compound	functional	remark	estimated Tauc gap [eV]
Ga6S94 glass (at.%)	ML-r²SCAN with HSE06's shift	a learned potential made the glass; this method failed a lab check	2.31
Si0.57La0.43O0.78N0.67 glass	ML-r²SCAN with HSE06's shift	a learned potential made the glass; this method failed a lab check	4.12
HfO2–Ta2O5–La2O3 glass (93 mol% HfO2, 4.3 mol% Ta2O5, 2.7 mol% La2O3)	ML-r²SCAN with HSE06's shift	a learned potential made the glass; this method failed a lab check	5.20
Co18Se11S71 glass (at.%)	ML-r²SCAN with HSE06's shift	a learned potential made the glass; this method failed a lab check	1.84
Ag53Ge23Se5S19 glass (at.%)	ML-r²SCAN with HSE06's shift	a learned potential made the glass; this method failed a lab check	1.00
amorphous Hf49Nb41Zr10 oxide	ML-r²SCAN with HSE06's shift	a learned potential made the glass; this method failed a lab check	4.33
Zr25P63Se12 glass (at.%)	ML-r²SCAN with HSE06's shift	a learned potential made the glass; this method failed a lab check	1.89
Sb27Te50Se23 glass (at.%)	ML-r²SCAN with HSE06's shift	a learned potential made the glass; this method failed a lab check	0.72